Rough figures, taken from calculations and perturbed at random

HfO2 [Pca2_1], complex formed by substitutional magnesium on the hafnium site and substitutional magnesium on the hafnium site by approximate DFT-HSE06 (remark: the host may rearrange around Mg_Hf–Mg_Hf(0)) → (0/2−) thermodynamic transition level above the valence band edge 1.28 eV
β-Ga2O3 [C2/m], C on O's site next to interstitial Li by approximate DFT-HSE06 (remark: C_O–Li_i(+5) may not be converged; the host may rearrange around C_O–Li_i(+4); the host may rearrange around C_O–Li_i(+5)) → (5+/4+) thermodynamic transition level above the valence band edge 1.79 eV
wurtzite AlN [P63mc], Zn on Al's site next to a vacancy of Al by approximate DFT-HSE06 (remark: Zn_Al–v_Al(-4) may not be converged; Zn_Al–v_Al can rearrange into a lower defect) → (3−/4−) thermodynamic transition level above the valence band edge 3.64 eV
alpha-Al2O3 [R-3c], Hf on Al's site next to interstitial O by approximate DFT-HSE06 → (2+/+) thermodynamic transition level above the valence band edge 0.6 eV
C [Fd-3m], complex formed by an arsenic substitutional and a native carbon interstitial by approximate DFT-HSE06 → (0/−) thermodynamic transition level above the valence band edge 4.47 eV
ordered Hf0.5Zr0.5O2 [Pc], complex formed by substitutional carbon on the oxygen site and substitutional fluorine on the oxygen site, an ordered alloy by approximate DFT-HSE06 → (+/−) thermodynamic transition level above the valence band edge 2.01 eV
4H-SiC, complex formed by substitutional arsenic on the silicon site and substitutional fluorine on the carbon site by approximate DFT-HSE06 (remark: at or just beyond a band edge in HSE06) → (3+/2+) thermodynamic transition level above the valence band edge -0.04 eV
c-Si, complex formed by a bismuth substitutional and a tellurium substitutional by approximate DFT-HSE06 → (3+/+) thermodynamic transition level above the valence band edge 0.63 eV
monoclinic ZrO2, complex formed by substitutional tantalum on the zirconium site and a missing zirconium atom by approximate DFT-HSE06 (remark: the host may rearrange around Ta_Zr–v_Zr(0)) → (0/3−) thermodynamic transition level above the valence band edge 1.87 eV
hafnon (HfSiO4), complex formed by a missing hafnium atom and a missing oxygen atom by approximate DFT-HSE06 → (0/2−) thermodynamic transition level above the valence band edge 1.67 eV
β-Si3N4 [P63/m], Al on Si's site next to interstitial O by approximate DFT-HSE06 → (+/0) thermodynamic transition level above the valence band edge -0.08 eV
tetragonal SrTiO3, complex formed by substitutional lanthanum on the strontium site and a missing strontium atom by approximate DFT-HSE06 (remark: sensitive to the host's soft mode; the perfect host can distort, which the reference lacks; La_Sr–v_Sr(+1) has rearranged away from the named sites; the host may rearrange around La_Sr–v_Sr(+1)) → (+/−) thermodynamic transition level above the valence band edge 0.42 eV
cubic Y2O3 [Ia-3], Ge on Y's site next to Zr on Y's site by approximate DFT-HSE06 → (2+/0) thermodynamic transition level above the valence band edge 3.86 eV